# Approximate values from a learned model for real and hypothetical materials (not calculations)

Formula & Symmetry & Functional & Result \\
\hline
LiFeO2 & Pnma & ML-DFT-HSE06 & ε$_{∞}$ 4.77 \\
GdAuO$_{3}$ & Pnma & ML-DFT-HSE06 & ε$_{∞}$ 5.18 \\
RaInGaTe$_{2}$Se$_{2}$ & P1 & ML-DFT-HSE06 & ε$_{∞}$ 6.24 \\
Ba7SrNi3C4O19 & R32 & ML-DFT-r2SCAN & ε$_{∞}$ 3.50 \\
InScTe$_{3}$ & Cc & ML-DFT-r2SCAN & r2SCAN electronic dielectric constant 9.3 \\
CsMg(NO$_{2}$)$_{3}$ & R3 & ML-DFT-r2SCAN & ε$_{∞}$ 2.50 \\
Ag2Sc2NpS6 & C2/m & ML-r2SCAN and PBEsol+U & ε$_{∞}$ 7.84 \\
Gd$_{7}$O$_{5}$F$_{11}$ & C2 & ML-DFT-r2SCAN & ε$_{∞}$ 3.12 \\
Cs$_{2}$PbCl$_{6}$ & P-3m1 & ML-DFT-HSE06 & ε$_{∞}$ 3.11 \\
SrPa$_{3}$As$_{3}$O$_{16}$ & Cc & ML-DFT-r2SCAN & r2SCAN electronic dielectric constant 3.46 \\
Cu2InVS4 & Ama2 & ML-DFT-HSE06 & ε$_{∞}$ 6.73 \\
Fr$_{2}$HgGeTe$_{4}$ & C2 & ML-DFT-r2SCAN & r2SCAN electronic dielectric constant 6.16 \\
Ba$_{2}$MnGaO$_{5}$ & Ima2 & ML-r2SCAN+U and HSE06 & ε$_{∞}$ 4.03 \\
ScO(OH) & Cmc2$_{1}$ & ML-DFT-r2SCAN & ε$_{∞}$ 3.57 \\
NaGaSi2O6 & C2/c & ML-DFT-r2SCAN & r2SCAN electronic dielectric constant 2.89 \\
Zn3W2O9 & P21/m & ML-DFT-r2SCAN & ε$_{∞}$ 3.30 \\
Sr$_{2}$SiP$_{2}$ & P2$_{1}$/c & ML-r2SCAN and r2SCAN+rVV10 & ε$_{∞}$ 8.5 \\
Sr$_{3}$Ge$_{6}$O$_{12}$P$_{2}$ & I-43m & ML-DFT-HSE06 & ε$_{∞}$ 3.17 \\
Ba$_{8}$RaRu$_{3}$O$_{15}$ & Cm & ML-DFT-HSE06 & ε$_{∞}$ 4.72 \\
GeCrO4 & I41md & ML-DFT-HSE06 & ε$_{∞}$ 6.54 \\
Hf$_{2}$MgZn$_{2}$Ag$_{2}$O$_{8}$ & P2$_{1}$2$_{1}$2$_{1}$ & ML-DFT-HSE06 & ε$_{∞}$ 4.13 \\
CaLaAlO$_{4}$ & P2$_{1}$2$_{1}$2$_{1}$ & ML-DFT-r2SCAN & r2SCAN electronic dielectric constant 3.74 \\
KP$_{8}$O$_{12}$(PF$_{6}$) & Pmmm & ML-DFT-HSE06 & ε$_{∞}$ 2.26 \\
Mn$_{2}$CrCo$_{3}$Sb$_{2}$O$_{16}$ & P-1 & ML-r2SCAN+U and HSE06 & ε$_{∞}$ 6.15 \\
AlSiP$_{2}$ & P-3 & ML-DFT-r2SCAN & r2SCAN electronic dielectric constant 8.4 \\
LaMn$_{3}$Ga$_{4}$O$_{12}$ & P-1 & ML-r2SCAN+U and HSE06 & ε$_{∞}$ 4.37 \\
Ca$_{24}$BiTa$_{7}$(BO$_{3}$)$_{8}$ & P-3m1 & ML-DFT-r2SCAN & r2SCAN electronic dielectric constant 7.10 \\
Ni$_{2}$GaSbO$_{6}$ & R3 & ML-DFT-r2SCAN & r2SCAN electronic dielectric constant 4.57 \\
B$_{2}$TeSe$_{2}$ & I4$_{1}$md & ML-DFT-HSE06 & ε$_{∞}$ 7.24 \\
Ag(AsF6)F & Imma & ML-r2SCAN and HSE06 & ε$_{∞}$ 2.29 \\
HfSi2O6 & C2 & ML-DFT-r2SCAN & ε$_{∞}$ 2.53 \\
Cs$_{4}$AlNi$_{3}$O$_{8}$F$_{4}$ & P-1 & ML-DFT-HSE06 & ε$_{∞}$ 2.94 \\